## Ge<sub>0.52</sub>Y<sub>0.29</sub>Sc<sub>0.19</sub>O<sub>1.39</sub>N<sub>0.25</sub> glass
ML-DFT-r2SCAN results
remark: a learned potential made the glass
formation energy: -2.58 eV/atom

## LaPSe (Pnma)
ML-r2SCAN+rVV10 results
hole mass: 0.91 m_e

## WIr on amorphous ZrO2
ML-DFT-r2SCAN results
remark: a learned potential made the glass; this method failed a lab check
effective work function: 4.34 eV

## Ge<sub>44</sub>Te<sub>38</sub>As<sub>15</sub>Sb<sub>3</sub> glass
ML-r2SCAN+rVV10 results
remark: a learned potential made the glass
formation energy: 0.08 eV/atom

## HfCo<sub>2</sub>Si<sub>2</sub> (001) surface (#139)
ML-RPBE results
adsorption energy of H by RPBE: -0.36 eV

## Zr2TiB2 (C2/m), neutral B vacancy, B-rich
ML-DFT-r2SCAN results
formation energy: 2.87 eV

## RbBeVO<sub>4</sub> (100) surface (#33)
ML-DFT-r2SCAN results
surface energy: 0.49 J/m2

## BaZn<sub>2</sub>(PO<sub>4</sub>)<sub>2</sub> (#14)
ML-DFT-r2SCAN results
shear modulus: 22.2 GPa

## In<sub>0.0625</sub>Al<sub>0.5625</sub>Ga<sub>0.375</sub>N/Al<sub>0.625</sub>Ga<sub>0.375</sub>N, strained to GaN (10−10)
ML-HSE06 + SOC results
remark: this method failed a lab check
hole barrier from the first layer into the second: 0.06 eV

## Mg2Al2Ga3PN8 (P-1)
ML-r2SCAN+rVV10 results
hole mass: 1.95 m_e

## Sb (0001) coating on BaO (001)
ML-r2SCAN+rVV10 results
remark: this method failed a lab check
work of separation: 0.39 J/m²

## amorphous Sb70Zn30 oxide
ML-r2SCAN+rVV10 results
remark: a learned potential made the glass
formation energy: -1.53 eV/atom

## SiO<sub>2</sub>-Ta<sub>2</sub>O<sub>5</sub> glass (molar ratio 91.9:8.1)
ML-DFT-r2SCAN results
remark: a learned potential made the glass
formation energy: -2.93 eV/atom

## ScAs/InAs (110) stack
ML-DFT-r2SCAN results
interface energy: 0.73 J/m²

## HfTa<sub>2</sub>O<sub>7</sub> (201) surface (#5)
ML-DFT-r2SCAN results
surface energy: 1.13 J/m2

## AlP<sub>2</sub>O<sub>7</sub> (001) surface (#4)
ML-r2SCAN+rVV10 results
ionization potential: 8.79 eV